Surrogate-model predictions

compound & functional & remark & ideal work of separation [J m⁻²] \\
\hline
InOF(101) [Fddd] covered by SiC(110) [F-43m] & ML-predicted r²SCAN+rVV10 & - & 2.91 \\
Pm-3m SrMg(111) on Fm-3m Rb2Te(111) & ML-predicted r²SCAN+rVV10 & this method failed a lab check: work of separation & 0.53 \\
HfW$_2$(111) [Fd-3m] covered by TbMg(100) [Pm-3m] & ML-predicted r²SCAN+rVV10 & - & 3.71 \\
Xe(100) [Fm-3m] covered by BaSnO$_3$(100) [Pm-3m] & ML-predicted r²SCAN+rVV10 & - & 0.25 \\
ZrCoBi(110) [F-43m] covered by V(100) [Im-3m] & ML-predicted r²SCAN+rVV10 & this method failed a lab check: work of separation & 3 \\
P-43n Ag3PO4(100) on Fm-3m RbI(100) & ML-predicted r²SCAN+rVV10 & - & 0.55 \\
NbSe$_2$(0001) [P6$_3$/mmc] covered by Sc$_3$InN(110) [Pm-3m] & ML-predicted r²SCAN+rVV10 & - & 2.37 \\
Ra(110) [Im-3m] covered by Mo$_3$B$_2$(110) [P4/mbm] & ML-predicted r²SCAN+rVV10 & - & 2.14 \\
NiF$_2$(100) [P4$_2$/mnm] covered by AuSn(10-11) [P6$_3$/mmc] & ML-predicted r²SCAN+rVV10 & this method failed a lab check: work of separation & 0.52 \\
BaWO$_4$(001) [I4$_1$/a] covered by CdS(100) [F-43m] & ML-predicted r²SCAN+rVV10 & - & 0.71 \\
Sc$_3$InN(110) [Pm-3m] covered by LaPt$_2$(110) [Fd-3m] & ML-predicted r²SCAN+rVV10 & - & 2.79 \\
Zr(0001)/ZrSiO$_4$(101) & ML-predicted r²SCAN+rVV10 & this method failed a lab check: a work of adhesion's change between two substrates & 2.21 \\
ZnGeAs$_2$(100) [I-42d] covered by MoS$_2$(0001) [R3m] & ML-predicted r²SCAN+rVV10 & - & 0.22 \\
Immm V3B4(001) on P63/mmc MoTe2(0001) & ML-predicted r²SCAN+rVV10 & this method failed a lab check: work of separation & 1.79 \\
Ra(110) [Im-3m] covered by Cu$_6$Sn$_5$(110) [C2/c] & ML-predicted r²SCAN+rVV10 & - & 1.53 \\
NbAs(001) [I4$_1$md] covered by HfIr$_3$(100) [Pm-3m] & ML-predicted r²SCAN+rVV10 & - & 5.55 \\
Bi$_2$Te$_2$Se(0001) [R-3m] covered by TmMg(100) [Pm-3m] & ML-predicted r²SCAN+rVV10 & this method failed a lab check: work of separation & 2.21 \\
InTaO$_4$(010) [P2/c] covered by Zn(0001) [P6$_3$/mmc] & ML-predicted r²SCAN+rVV10 & this method failed a lab check: work of separation & 0.9 \\
AuSn(10-11) [P6$_3$/mmc] covered by V(100) [Im-3m] & ML-predicted r²SCAN+rVV10 & - & 3.19 \\
P3m1 CuScS2(11-20) on R-3m LaCuO2(01-12) & ML-predicted r²SCAN+rVV10 & - & 1.17 \\
Cs$_2$P$_3$(001) [Fmmm] covered by TaB(010) [Cmcm] & ML-predicted r²SCAN+rVV10 & this method failed a lab check: work of separation & 0.68 \\
Ir(100) [Fm-3m] covered by Cu(110) [Fm-3m] & ML-predicted r²SCAN+rVV10 & - & 4.19 \\
P-3m1 Ge2As2Te5(0001) on I4/mmm Ba2ZrS4(001) & ML-predicted r²SCAN+rVV10 & - & 0.39 \\
Sr(111)/CoSi$_2$(111) & ML-predicted r²SCAN+rVV10 & this method has passed no lab check, and failed one on pairs that react & 2.21 \\